Machine-learning estimates, not calculations

zincblende ZnSe (space group F-43m, no. 216), Ta<sub>Zn</sub>–Se<sub>i</sub> by surrogate HSE => complex binding energy for Ta<sub>Zn</sub><sup>0</sup> + Se<sub>i</sub><sup>0</sup> -> (Ta<sub>Zn</sub>-Se<sub>i</sub>)<sup>0</sup> (positive means attraction) 0.73 eV
alpha-Al<sub>2</sub>O<sub>3</sub> (space group R-3c, no. 167), Ge<sub>Al</sub>–Mn<sub>i</sub> by ML-predicted HSE => complex binding energy for Ge<sub>Al</sub><sup>+</sup> + Mn<sub>i</sub><sup>2+</sup> -> (Ge<sub>Al</sub>-Mn<sub>i</sub>)<sup>3+</sup> (positive means attraction) -0.81 eV
cubic diamond (C), O<sub>C</sub>–Na<sub>i</sub> by ML-estimated HSE (remark: shallow levels aren't counted) => transition level ε(0/-) measured from the VBM 3.38 eV
diamond cubic Si, Cl at an interstitial site neighboring vanadium at an interstitial site by ML-predicted HSE => complex binding energy for n-type limit, E<sub>F</sub> = E<sub>c</sub> (positive means attraction) 1.41 eV
periclase (MgO), P<sub>Mg</sub>–K<sub>i</sub> by ML-predicted HSE (remark: shallow levels aren't counted) => transition level ε(2-/3-) measured from the VBM 6.36 eV
rutile TiO2 (space group P42/mnm), Ba on Ti's site next to a vacancy of O by ML-estimated HSE (remark: shallow levels aren't counted) => transition level ε(2+/0) measured from the VBM 0.98 eV
2H-WS2 (space group P63/mmc), Ca on W's site next to interstitial Ni by estimated HSE (remark: shallow levels aren't counted) => transition level ε(0/-) measured down from the CBM 1.11 eV
2H-AlN, C<sub>Al</sub>–Fe<sub>i</sub> by ML-HSE (remark: shallow levels aren't counted) => transition level ε(2-/3-) measured from the VBM 5.09 eV
bixbyite In2O3 (space group Ia-3), Al on In's site next to Cd on In's site by ML-estimated HSE => complex binding energy for Al<sub>In</sub><sup>0</sup> + Cd<sub>In</sub><sup>-</sup> -> (Al<sub>In</sub>-Cd<sub>In</sub>)<sup>-</sup> (positive means attraction) 0.06 eV
monoclinic HfO2 (space group P21/c), B on Hf's site next to Ba on Hf's site by surrogate HSE (remark: shallow levels aren't counted) => transition level ε(0/-) measured from the VBM 0.9 eV
2H-WSe2 (space group P63/mmc), C on Se's site next to a vacancy of W by ML-estimated HSE => complex binding energy for C<sub>Se</sub><sup>0</sup> + v<sub>W</sub><sup>-</sup> -> (C<sub>Se</sub>-v<sub>W</sub>)<sup>-</sup> (positive means attraction) 0.97 eV
wurtzite GaN, Ge<sub>Ga</sub>–Hf<sub>Ga</sub> by ML-HSE (remark: shallow levels aren't counted) => transition level ε(2+/0) measured from the VBM 3.19 eV
zinc-blende InP (space group F-43m), Be on In's site next to Ga on P's site by estimated HSE (remark: shallow levels aren't counted) => transition level ε(0/-) measured from the VBM 0.95 eV
hexagonal La2O3 (space group P-3m1), W on La's site next to interstitial F by estimated HSE => complex binding energy for n-type limit, E<sub>F</sub> = E<sub>c</sub> (positive means attraction) -0.09 eV
2H-MoS<sub>2</sub> (space group P6<sub>3</sub>/mmc, no. 194), B<sub>Mo</sub>–Te<sub>S</sub> by ML-estimated HSE => complex binding energy for E<sub>F</sub> = E<sub>v</sub> + E<sub>g</sub>/2 (positive means attraction) 0.7 eV
4H-SiC (space group P6<sub>3</sub>mc, no. 186), Ti on the Si site neighboring vanadium on the Si site by ML-estimated HSE => complex binding energy for Ti<sub>Si</sub><sup>0</sup> + vanadium<sub>Si</sub><sup>0</sup> -> (Ti<sub>Si</sub>-vanadium<sub>Si</sub>)<sup>0</sup> (positive means attraction) 0.21 eV
cubic Sc2O3 (space group Ia-3), As on O's site next to Fe on Sc's site by ML-predicted HSE (remark: shallow levels aren't counted) => transition level ε(3+/2+) measured from the VBM 1.81 eV
wurtzite BeO (space group P6<sub>3</sub>mc, no. 186), As<sub>Be</sub>–Mg<sub>Be</sub> by ML-estimated HSE (remark: shallow levels aren't counted) => transition level ε(-/3-) measured from the VBM 8.45 eV
CuAu-I ordered InGaAs2 (space group P-4m2), N on As's site next to Re on Ga's site, an ordered alloy by surrogate HSE => complex binding energy for neutral defects (positive means attraction) 0.3 eV
zincblende AlAs (space group F-43m, no. 216), Ta on the Al site neighboring vanadium at an interstitial site by surrogate HSE (remark: shallow levels aren't counted) => transition level ε(+/0) measured from the VBM 1.7 eV
Rh (space group Fm-3m), F migration by the interstitial mechanism, fcc by estimated r²SCAN => migration barrier 0.72 eV
rutile SnO<sub>2</sub>, Nb on the Sn site neighboring vanadium at an interstitial site by ML-estimated HSE => complex binding energy for Nb<sub>Sn</sub><sup>+</sup> + vanadium<sub>i</sub><sup>2+</sup> -> (Nb<sub>Sn</sub>-vanadium<sub>i</sub>)<sup>3+</sup> (positive means attraction) -0.54 eV
monoclinic ZrO<sub>2</sub> (space group P2<sub>1</sub>/c, no. 14), Be<sub>Zr</sub>–Si<sub>O</sub> by ML-estimated HSE => complex binding energy for neutral defects (positive means attraction) 6.4 eV
antiferrodistortive SrTiO<sub>3</sub>, As<sub>Sr</sub>–F<sub>i</sub> by ML-predicted HSE => complex binding energy for neutral defects (positive means attraction) 2.49 eV